## Sc2Te3 (space group #166), Te vacancy diffusion, ion charge: -2, path: the easiest
ML-r2SCAN+rVV10 on a learned potential's paths results
activation barrier for hopping: 1.45 eV

## chalcopyrite GaLiSe2, Li interstitial migration, ion charge: 1, path: the easiest
ML-HSE06 on a learned potential's paths results
activation barrier for hopping: 0.33 eV

## AlTi (space group #123), Al interstitial migration, path: the easiest
ML-r2SCAN on a learned potential's paths results
activation barrier for hopping: 0.25 eV

## TaFeSr2O6 (space group #14), Sr vacancy diffusion, ion charge: 2, path: the easiest
ML-r2SCAN+U on a learned potential's paths results
activation barrier for hopping: 3.53 eV

## ScInBa2O5 (space group #194), Ba vacancy diffusion, ion charge: 2, path: the easiest
ML-HSE06 on a learned potential's paths results
activation barrier for hopping: 1.55 eV

## Zr3O3N2 (space group C2/c), Zr migration by the vacancy mechanism, charge: 1, path: the easiest
ML-r2SCAN on a learned potential's paths results
activation barrier for hopping: 2.37 eV

## VAmSi2O6 (space group #15), Am vacancy diffusion, ion charge: 1, path: the easiest
ML-r2SCAN+U on a learned potential's paths results
activation barrier for hopping: 2.42 eV

## W3TaCuSe2S6 (space group #186), W vacancy diffusion, ion charge: 2, path: the easiest
ML-HSE06 on a learned potential's paths results
activation barrier for hopping: 2.54 eV

## V2ZnAs2WO11 (space group #43), Zn vacancy diffusion, ion charge: 2, path: the easiest
ML-r2SCAN+U on a learned potential's paths results
activation barrier for hopping: 1.79 eV

## AuMgCa (space group #62), Au interstitial migration, path: the easiest
ML-r2SCAN on a learned potential's paths results
activation barrier for hopping: 0.52 eV

## UCs2O4 (space group #139), O interstitial migration, path: the easiest
ML-r2SCAN on a learned potential's paths results
activation barrier for hopping: 1.51 eV

## Ga8GeAs6Te (space group #216), Te vacancy diffusion, ion charge: 3, path: the easiest
ML-HSE06 on a learned potential's paths results
activation barrier for hopping: 2.94 eV

## Zn2GeCN4 (space group #82), Zn interstitial migration, ion charge: 2, path: the easiest
ML-HSE06 on a learned potential's paths results
activation barrier for hopping: 0.36 eV

## MnSr4O6 (space group #167), O vacancy diffusion, ion charge: -2, path: the easiest
ML-r2SCAN on a learned potential's paths results
activation barrier for hopping: 0.90 eV

## Ni3FeGe3As (space group #6), Ni vacancy diffusion, path: the easiest
ML-r2SCAN on a learned potential's paths results
activation barrier for hopping: 1.46 eV

## NiV2SrO7 (space group #166), Ni vacancy diffusion, ion charge: 2, path: the easiest
ML-HSE06 on a learned potential's paths results
activation barrier for hopping: 1.65 eV

## Ba2Nb6O21Te2 (space group #12), Ba vacancy diffusion, ion charge: 2, path: the easiest
ML-r2SCAN on a learned potential's paths results
activation barrier for hopping: 2.67 eV

## Ca3Al2O6 (space group I4/mmm), Ca migration by the interstitial mechanism, charge: 2, path: the easiest
ML-r2SCAN on a learned potential's paths results
activation barrier for hopping: 0.70 eV

## ZnGeP2 (space group #122), Zn interstitial migration, ion charge: 2, path: the easiest
ML-HSE06 on a learned potential's paths results
activation barrier for hopping: 0.41 eV

## Ga2SnBi2SO7 (space group Pna21), O migration by the vacancy mechanism, charge: -2, path: the easiest
ML-HSE06 on a learned potential's paths results
activation barrier for hopping: 0.58 eV

## MoTmO4F (space group #12), Mo interstitial migration, ion charge: 2, path: the easiest
ML-r2SCAN on a learned potential's paths results
activation barrier for hopping: 1.18 eV

## fluorite ThO2, O vacancy diffusion, ion charge: -2, path: the easiest
ML-r2SCAN on a learned potential's paths results
activation barrier for hopping: 0.76 eV

## Cr2FeSrO8 (space group #12), Sr vacancy diffusion, ion charge: 2, path: the easiest
ML-HSE06 on a learned potential's paths results
activation barrier for hopping: 1.48 eV

## Ba5Sb3F (space group #140), Ba vacancy diffusion, ion charge: 2, path: the easiest
ML-r2SCAN+rVV10 on a learned potential's paths results
activation barrier for hopping: 0.72 eV